Compound & Symmetry & System & Functional & Remark & Result \\
\hline
AlₓGa₁₋ₓN (x = 0.5)/Mg₀.₁₈₇₅Cd₀.₂₅Zn₀.₅₆₂₅O heterojunction, pseudomorphic on In₀.₂₅Ga₀.₇₅N(101̄0) & - & - & ML-HSE06 + spin-orbit coupling & this method failed a lab check & CBO (Mg₀.₁₈₇₅Cd₀.₂₅Zn₀.₅₆₂₅O relative to Al₀.₅Ga₀.₅N) -0.97 eV \\
NiAg₂Te₂ & Ibam & - & ML-r2SCAN & - & predicted Eg 0.00 eV \\
CdLaAsSe & R3m & substitutional vanadium on the As site, in the growth that favours it most & ML-r2SCAN+rVV10 with HSE06 band edges & further charges may be stable & defect formation energy at mid-gap 2.45 eV \\
ReCo₅ & Pmmn & - & ML-r2SCAN, quasi-harmonic to first order & - & average linear CTE at 300 K (r2SCAN) 10.6 ×10⁻⁶ K⁻¹ \\
amorphous SiO₂/HfO₂ interface with 10.9×10¹⁴ cations per cm² (50% Dy, 50% Y) added as an oxide layer & - & - & ML-r2SCAN & a learned potential made the glass; this method failed a lab check; the HfO2 is largely crystalline & Vth shift -0.390 V \\
Ge₉Sb₆₄Se₁₈Te₉ glass & - & - & ML-r2SCAN+D3 & a learned potential made the glass & E_form -0.02 eV/atom \\
Zn₂TiTe₄ & P3̄m1 & - & ML-r2SCAN+rVV10 & - & formation energy from the elements -0.52 eV/atom \\
Hf₄Cu₃Bi & I4/mmm & - & ML-r2SCAN & - & formation energy from the elements -0.08 eV/atom \\
Nb3Ga2 on CdTe(001) & - & - & ML-r2SCAN with HSE06 band edges & this method failed a lab check & electron barrier height 0.50 eV \\
Ba₀.₆₅Ca₀.₂₁Y₀.₁₄O₁.₀₇ glass & - & - & ML-r2SCAN+rVV10 & a learned potential made the glass & Young's modulus (Y) 45.3 GPa \\
monolayer phosphorene on VN(100) & - & - & ML-r2SCAN+rVV10 & - & unrelaxed interfacial cleavage energy 0.83 J/m^2 \\
LiLuO2 & P21/c & (10-1) surface & ML-r2SCAN & - & valence band maximum below the vacuum level 5.01 eV \\
NaSbO₃/La₀.₅Y₀.₅Sc₀.₅Lu₀.₅O₃ heterojunction, pseudomorphic on LSAT(001) & - & - & an ML model of a dielectric-dependent hybrid + spin-orbit coupling & this method failed a lab check & VBO (NaSbO₃ relative to La₀.₅Y₀.₅Sc₀.₅Lu₀.₅O₃) -1.31 eV \\
Ce₂O₂Te (cerium oxytelluride) & I4/mmm & - & ML-r2SCAN+D4 & without LO-TO splitting & top zone-centre optical mode 428 1/cm \\
P (phosphorus) & Fm3̄m & dilute Sc impurity & ML-r2SCAN & - & solution energy relative to the elemental solute -2.31 eV \\
Al(100)–1L BiOBr interface & - & - & ML-r2SCAN+rVV10 & - & unrelaxed interfacial cleavage energy 0.26 J/m^2 \\
Hf₄Mn₅Pt & P4/mmm & - & ML-r2SCAN & - & rigidity modulus 61 GPa \\
glassy TaGaYOx (Ta:Ga:Y = 44:35:21) & - & - & ML-r2SCAN & a learned potential made the glass & predicted electronic band gap taking tail states into account 3.87 eV \\
BaₓCa₁₋ₓTiO₃ (x = 0.5)/NaSbO₃ heterojunction, pseudomorphic on LSAT(001) & - & - & an ML model of a dielectric-dependent hybrid + spin-orbit coupling & this method failed a lab check & CBO (NaSbO₃ relative to Ba₀.₅Ca₀.₅TiO₃) -0.97 eV \\
Bi₀.₅₄Zn₀.₄₆O₁.₂₇ glass & - & - & ML-r2SCAN+rVV10 & a learned potential made the glass & Young's modulus (Y) 51.5 GPa \\
Mg₃W deposited on a-ZrO₂ & - & - & ML-r2SCAN & a learned potential made the glass & work of separation with slabs frozen at the interface geometry 2.07 J/m^2 \\
SrₓCa₁₋ₓHfO₃ (x = 0.5)/BaₓSr₁₋ₓTiO₃ (x = 0.5) heterojunction, pseudomorphic on K₀.₅Ag₀.₅NbO₃(001) & - & - & an ML model of a dielectric-dependent hybrid + spin-orbit coupling & this method failed a lab check & CBO (Ba₀.₅Sr₀.₅TiO₃ relative to Sr₀.₅Ca₀.₅HfO₃) -2.41 eV \\
Na₂Pa₄O₁₁ & R3̄c & - & ML-r2SCAN & - & K0 135 GPa \\
Y₃AlS₆(310) slab & Pnnm & from the bulk band edges & ML-HSE06 & - & valence band maximum below the vacuum level 6.49 eV \\